Properties predicted by machine learning for materials that may not exist (not first-principles results):

At the ML-r²SCAN level, Au<sub>3</sub>CuInAl<sub>4</sub> (P-6m2, hexagonal) shows an Im ε<sub>inter</sub> at ħω = 1.5 eV of 20.5.
At the ML-r²SCAN level, Bi<sub>6</sub>Fe<sub>2</sub>CrEr<sub>9</sub>Tb<sub>9</sub> (P-62m, hexagonal) (remark: 4f moments left out) shows a saturation magnetisation μ_0M_s of 0.038 T.
According to ML-r²SCAN, Na<sub>3</sub>Si<sub>3</sub>Sb<sub>3</sub>As (Pmn2<sub>1</sub>, orthorhombic) has a wavenumber of the most intense infrared band of 317 cm-1.
At the ML-r2SCAN+rVV10 shifted to the HSE06 gap level, Zr<sub>6</sub>NaCI<sub>14</sub> (Cmce, orthorhombic) shows a long-wavelength birefringence of 0.102.
According to ML-r2SCAN+U, Ti<sub>2</sub>Cr<sub>2</sub>LaSr<sub>3</sub>O<sub>12</sub> (P1, triclinic) has a C66 of 112.8 GPa.
According to ML-r²SCAN, BeCa<sub>3</sub>Sb<sub>3</sub>CN<sub>9</sub> (C2/c, monoclinic) (at T = 300 K) has a heat-capacity-weighted relative anharmonic linewidth (% of phonon frequency) of 2.85.
At the ML-r²SCAN level, AlNi<sub>20</sub>Ge<sub>14</sub> (Fm-3m, cubic) shows a real part of the dielectric constant at a wavelength of 633 nm of -3.5.
According to ML-r2SCAN+rVV10, Pb<sub>2</sub>Zn<sub>2</sub>LaBa<sub>2</sub> (R-3m, rhombohedral) has a volume-normalised absorption cross-section of a small spherical particle in water over 700–1350 nm of 4.81 μm²/μm³.
At the ML-r2SCAN+rVV10 with HSE06 band edges level, a substitutional silver impurity at the indium site (Ag<sub>In</sub>) in chalcopyrite-ordered GaInAs<sub>2</sub> (remark: further charges may be stable) shows an E<sub>c</sub> − ε(+/0) of 0.85 eV.
According to ML-r²SCAN, Zn<sub>2</sub>IrHf<sub>3</sub> (P-3m1, trigonal) has a volume-normalised absorption cross-section of a small spherical particle in water over 400–700 nm of 15.5 μm²/μm³.
According to ML-r²SCAN, Au<sub>8</sub>Cu<sub>3</sub>Co<sub>3</sub>In<sub>2</sub> (Pm, monoclinic) has a product of resistivity and electron mean free path along the least favourable axis of 18.8 ×10⁻¹⁶ Ω m².
According to ML-r²SCAN, Os<sub>6</sub>Fe<sub>3</sub>CrTm<sub>10</sub> (P-42<sub>1</sub>m, tetragonal) has a total DOS at the Fermi energy calculated with SOC of 0.558 per eV per atom.